Source of all values: a machine-learned model estimating the named method's output, not calculations or measurements. Some random noise has been added.

In ML-estimated HSE, the pair stabilization energy (energy saved by combining two neutral defects into a neutral complex) associated with an added zirconium atom on top of the layer and boron occupying one Te site side by side in 1L-MoTe2 is 1.6 eV.
System: a Pd dopant on a Mo site neighboring a Ni interstitial in 2H-molybdenum disulphide; functional: ML-estimated HSE; binding energy E_b for neutral pair from neutral constituents (positive means attraction): 1.27 eV.
What does ML-estimated HSE give for the binding energy of the complex (positive means attraction) for neutral pair from neutral constituents of H on O's site next to interstitial F in MgO (Fm-3m)? about 3.45 eV.
Applied to the Cl<sub>i</sub>–As<sub>O</sub> pair in corundum (Al<sub>2</sub>O<sub>3</sub>), ML-estimated HSE gives the binding energy E<sub>b</sub> for neutral defects (positive means attraction) as 2.4 eV.
With the ML-estimated HSE functional, the pair binding energy (energy of the isolated neutral defects minus that of the neutral pair) for boron substituting for Mo directly beside a single carbon adatom in 1L-MoSe2 works out to 2.88 eV.
Within the ML-estimated HSE approximation, the binding energy E_b (neutral pair from neutral constituents, positive means attraction) for Ti in an interstitial position adjacent to Co in an interstitial position in ZrSiO4 (I41/amd, No. 141) takes the value 0.9 eV.
Estimated complex binding energy (positive = bound) for neutral defects for the Li–Zn complex (Li_Si–Zn_Zr) in tetragonal zirconium(IV) silicate (ZrSiO4) (I41/amd, No. 141) (ML-estimated HSE): 0.4 eV.
If you need the association energy (neutral defects, isolated defects minus complex) for the Au-Pd pair (Au$_\text{i}$–Pd$_\text{i}$) in monoclinic Ga$_2$O$_3$, ML-estimated HSE gives 2.5 eV.
At the ML-estimated HSE level, the binding energy (positive means attraction) for neutral defects for interstitial Zn next to interstitial Zn in 2H-MoS2 (P63/mmc) is 1.1 eV.
Next is a P-on-O substitution next to a Te-on-O substitution in alpha-Al₂O₃, where ML-estimated HSE puts the pair binding energy (positive if bound) for neutral defects at 2.21 eV.
The predicted binding energy (positive if they attract) (between neutral defects) for the complex formed by an interstitial chromium atom and a missing hafnium atom (Cr_i–v_Hf) in monoclinic hafnium dioxide, using ML-estimated HSE, is 10.71 eV.
